Predictions of a model fitted to DFT for known or invented materials (not calculations).

- CoAl(110) in contact with B-terminated YB2(0001): ML-r2SCAN+rVV10 (remark: this method failed a lab check) interfacial work of separation 5.0 J m-2
- Co(0001) on TiC(001) (rock salt structure): ML-r2SCAN+rVV10 (remark: this method failed a lab check) interfacial work of separation 3.3 J m-2
- Au(001) in contact with TiB(210): ML-r2SCAN+rVV10 (remark: this method failed a lab check) interfacial work of separation 3.3 J m-2
- Sr(001) in contact with Ca-terminated CaZrO3(010): ML-r2SCAN+rVV10 (remark: this method failed a lab check) interfacial work of separation 0.9 J m-2
- W(110) in contact with LaInO3(001): ML-r2SCAN+rVV10 (remark: this method failed a lab check) interfacial work of separation 2.8 J m-2
- CuAu(101) in contact with 4H-structured SiC(10−10): ML-r2SCAN+rVV10 (remark: this method failed a lab check) interfacial work of separation 2.6 J m-2
- TiN(001) in contact with Sr-terminated SrVO3(001): ML-r2SCAN+rVV10 (remark: this method failed a lab check) interfacial work of separation 0.9 J m-2
- CuAu(101) in contact with NaTaO3(001): ML-r2SCAN+rVV10 (remark: this method failed a lab check) interfacial work of separation 0.7 J m-2
- Sr(111) in contact with AlF3(10−10): ML-r2SCAN+rVV10 (remark: this method failed a lab check) interfacial work of separation 1.1 J m-2
- Al3Sc(111) on Ni2Si(100) (Co2Si structure): ML-r2SCAN+rVV10 (remark: this method failed a lab check) interfacial work of separation 3.3 J m-2
- CuZn(110) on NiGe(111) (MnP structure): ML-r2SCAN+rVV10 (remark: this method failed a lab check) interfacial work of separation 2.5 J m-2
- TiN(001) on LiTaO3(11−20) (lithium niobate structure): ML-r2SCAN+rVV10 (remark: this method failed a lab check) interfacial work of separation 1.7 J m-2